Machine-learning estimates, not calculations

Calculations on Cd replacing a Ga atom next to a Sn atom occupying an In site in InGaZnO4 [P2/m] (an ordered alloy) with estimated HSE06 yield a binding energy of the 0 complex of 0.35 eV.
Calculations on interstitial Li next to interstitial Mn in 4H-SiC with estimated HSE06 yield a binding energy associated with Li_i(+1) + Mn_i(-1) → Li_i–Mn_i(0) of 1.28 eV.
With estimated HSE06, we obtain for B on Ge's site next to N on Si's site in SiGe, ordered as zinc blende (the real alloy is random) a binding energy evaluated at the conduction band's bottom of -0.46 eV.
With ML-HSE06, we obtain for La replacing a Hf atom next to substitutional Mn on the Hf sublattice in m-HfO2 a binding energy of the pair in charge state +1 of 0.74 eV.